crystal & symmetry & method & optical anisotropy Δn (589 nm) \\
\hline
RaGa2Si2O8 & P21/c & ML-r²SCAN shifted to the HSE06 gap & 0.0102 \\
K4BiPu3S8 & R-3m, rhombohedral & ML-r²SCAN+rVV10 shifted to the HSE06 gap & 0.29 \\
K2AgIrCl6 & P-3m1, trigonal & an ML model of an independent-particle absorption spectrum (r²SCAN+rVV10, shifted to HSE06's gap) & 0.027 \\
C8H16N2O4 & P21/c & ML-r²SCAN+rVV10 shifted to the HSE06 gap & 0.115 \\
BaLaCuTe3 & P2_1/m, monoclinic & ML-r²SCAN+rVV10 shifted to the HSE06 gap & 0.207 \\
BaAlFe2SnF13 & P2_1, monoclinic & ML-r²SCAN+U shifted to the HSE06 gap & 0.0250 \\
Te12H17Bi3O7 & P-1, triclinic & ML-r²SCAN+rVV10 shifted to the HSE06 gap & 1.15 \\
Zn(NH2)2 & P2_1/c, monoclinic & ML-r²SCAN shifted to the HSE06 gap & 0.045 \\